{"formula": "silicon zirconium oxynitride glass (Zr/(Si+Zr) = 0.26, N/(N+O) = 0.36)", "xc": "ML-DFT-r2SCAN", "remark": "a learned potential made the glass", "low-frequency dielectric constant": 9}
{"formula": "Ta0.5Zr0.34Sr0.16O2.09 glass", "xc": "ML-DFT-r2SCAN", "remark": "a learned potential made the glass", "low-frequency dielectric constant": 19}
{"formula": "non-crystalline Zn0.66Si0.34", "xc": "ML-DFT-r2SCAN", "remark": "a learned potential made the glass", "low-frequency dielectric constant": 18}
{"formula": "Ge0.16As0.2P0.64 glass", "xc": "ML-DFT-r2SCAN", "remark": "a learned potential made the glass", "low-frequency dielectric constant": 12}
{"formula": "Si0.54B0.21Li0.18Al0.07O1.59 glass", "xc": "ML-DFT-r2SCAN", "remark": "a learned potential made the glass", "low-frequency dielectric constant": 4.7}
{"formula": "Sn0.39Sb0.33Te0.28 glass", "xc": "ML-DFT-r2SCAN", "remark": "a learned potential made the glass", "low-frequency dielectric constant": 42}
{"formula": "Ge0.58Te0.2Se0.22 glass", "xc": "ML-DFT-r2SCAN", "remark": "a learned potential made the glass", "low-frequency dielectric constant": 26}
{"formula": "amorphous S83La17 oxide", "xc": "ML-DFT-r2SCAN", "remark": "a learned potential made the glass", "low-frequency dielectric constant": 7.3}
{"formula": "amorphous Si66Al34 oxide", "xc": "ML-DFT-r2SCAN", "remark": "a learned potential made the glass", "low-frequency dielectric constant": 4.8}
{"formula": "amorphous Sr88Y7P5 oxide", "xc": "ML-DFT-r2SCAN", "remark": "a learned potential made the glass", "low-frequency dielectric constant": 14}
{"formula": "amorphous As57Se43", "xc": "ML-DFT-r2SCAN", "remark": "a learned potential made the glass", "low-frequency dielectric constant": 12}
{"formula": "Te0.72Nb0.28O2.14 glass", "xc": "ML-DFT-r2SCAN", "remark": "a learned potential made the glass", "low-frequency dielectric constant": 26}